Estimated by a model fitted to DFT

ML-predicted r²SCAN+rVV10 gives P63/mmc V2GaC(0001) on I41md TaP(103) a work of separation of 4.3 J m⁻².
ML-predicted r²SCAN+rVV10 predicts that the hexagonal Ti3AlC2(0001)/tetragonal CuAlSe2(101) interface (remark: this method failed a lab check: work of separation) has a work of separation of 2.5 J m⁻².